According to ML-r2SCAN, PtSr2O4 (Pbam) has an average longitudinal optical (LO) phonon energy of 49 meV.

At the ML-r²SCAN+rVV10 and r²SCAN level, Sr5P2O2 (Ima2) shows an average longitudinal optical (LO) phonon energy of 35 meV.

At the ML-r2SCAN level, V2BeAg2BaO8 (P-3) shows an average longitudinal optical (LO) phonon energy of 42 meV.

According to ML-r2SCAN, cubic zirconium oxide sulfide has an average longitudinal optical (LO) phonon energy of 59 meV.

At the ML-r2SCAN level, Ti3Zn2O8 (P6_3mc) shows an average longitudinal optical (LO) phonon energy of 75 meV.

At the ML-r²SCAN+rVV10 and r²SCAN level, Na4Zn4Ga4Se9S3 (Cm) shows an average longitudinal optical (LO) phonon energy of 27 meV.

At the ML-r2SCAN level, BaAmO3 (C2/c) shows an average longitudinal optical (LO) phonon energy of 46 meV.

According to ML-r2SCAN, MgBaLiNaP2 (Pmc2_1) has an average longitudinal optical (LO) phonon energy of 33 meV.

According to ML-r2SCAN, GaScS2 (P6_3/mmc) has an average longitudinal optical (LO) phonon energy of 31 meV.

According to ML-r2SCAN, Cu2MnO4 (I41/a) has an average longitudinal optical (LO) phonon energy of 51 meV.

According to ML-r2SCAN, niobium oxide phosphate (Cc) has an average longitudinal optical (LO) phonon energy of 89 meV.

According to ML-r2SCAN, Bi2S2Se (I4/mmm) has an average longitudinal optical (LO) phonon energy of 23 meV.